Learned estimates of DFT results for materials that may not exist:

Compound & Space group & Theory & Remark & Result \\
\hline
amorphous InSnTe (atomic ratio In:Sn:Te = 51:11:38) & - & ML-r2SCAN+rVV10 & a learned potential made the glass & Young's modulus 32.8 GPa \\
WSSe monolayer (S side down) contacted by Rh (111) & - & ML-r2SCAN+rVV10 & - & unrelaxed work of separation 1.43 J/m² \\
β-Al$_{0.75}$Ga$_{1.25}$O$_{3}$/β-In$_{0.25}$Ga$_{1.75}$O$_{3}$ heterojunction, pseudomorphic on β-Ga$_{2}$O$_{3}$(010) & - & an ML model of a dielectric-dependent hybrid+SOC & this method failed a lab check & electron barrier from the first layer into the second -1.00 eV \\
CuZn$_{7}$Ba$_{46}$N$_{17}$ & No. 5 & ML-r2SCAN+rVV10 & - & shear modulus 6.7 GPa \\
amorphous Hf66Al26Si8 oxynitride with 24% N & - & ML-r2SCAN+rVV10 & a learned potential made the glass & Young's modulus 158 GPa \\
Sn (110)/Ta$_{2}$O$_{5}$ (110) & - & ML-r2SCAN+rVV10 with HSE06 band edges & this method failed a lab check & electron barrier 1.35 eV \\
amorphous FeZrP (atomic ratio Fe:Zr:P = 79:10:11) & - & ML-r2SCAN & a learned potential made the glass & density 7.24 g/cm³ \\
amorphous Ti–Ga–Pb–O (29.7 at.% Ti, 2.8 at.% Ga, 2.1 at.% Pb and 65.5 at.% O) & - & ML-r2SCAN with HSE06's shift & a learned potential made the glass; this method failed a lab check & predicted Tauc gap 3.91 eV \\